Estimated by a model fitted to DFT

YCo$_{5}$(0001)/SmRh(100) interface; surrogate r²SCAN+rVV10; interfacial work of separation 4.18 J/m2
Pd$_{5}$B$_{2}$(100)/Pd$_{3}$Sn(111) interface; surrogate r²SCAN+rVV10; interfacial work of separation 2.87 J/m2
CuAu(101)–calcium fluoride (110) interface; surrogate r²SCAN+rVV10 (remark: this method failed a lab check: a work of adhesion's change between two substrates); interfacial work of separation 0.52 J/m2
holmium monotelluride (100)/aluminum antimonide (110) interface; surrogate r²SCAN+rVV10 (remark: this method failed a lab check: work of separation); interfacial work of separation 0.9 J/m2
hafnium disilicide (001)/gallium antimonide (110) interface; surrogate r²SCAN+rVV10 (remark: this method failed a lab check: work of separation); interfacial work of separation 1.13 J/m2
P4/mmm TiAl(001) on R3m Ga3PO7(11-20); surrogate r²SCAN+rVV10 (remark: this method failed a lab check: work of separation); interfacial work of separation 3.9 J/m2
yttrium antimonide (100)/iron platinum (001) interface; surrogate r²SCAN+rVV10; interfacial work of separation 2.71 J/m2
strontium nitride bromide (10$\bar{1}$4)/silver indium selenide (110) interface; surrogate r²SCAN+rVV10; interfacial work of separation 0.78 J/m2
PrPt$_{2}$(110)/Pd$_{4}$Se(100) interface; surrogate r²SCAN+rVV10; interfacial work of separation 3.42 J/m2
indium(101)/divanadium carbide (010) interface; surrogate r²SCAN+rVV10; interfacial work of separation 2.75 J/m2
P213 CoSi(100) on Fm-3m InTe(100); surrogate r²SCAN+rVV10; interfacial work of separation 1.49 J/m2
Zr$_{3}$O(11$\bar{2}$3)/tungsten carbide (11$\bar{2}$0) interface; surrogate r²SCAN+rVV10; interfacial work of separation 4.63 J/m2
Cu$_{3}$Au(111)–tantalum hemicarbide (0001) interface; surrogate r²SCAN+rVV10 (remark: this method has passed no lab check, and failed one on pairs that react); interfacial work of separation 4.32 J/m2
aluminum(111)/LiGa(100) interface; surrogate r²SCAN+rVV10; interfacial work of separation 1.38 J/m2
Nb$_{4}$AlC$_{3}$(0001)/ditantalum silicide (101) interface; surrogate r²SCAN+rVV10; interfacial work of separation 4.35 J/m2
Co$_{2}$Al$_{9}$(001)/nickel arsenide (10$\bar{1}$0) interface; surrogate r²SCAN+rVV10; interfacial work of separation 2.09 J/m2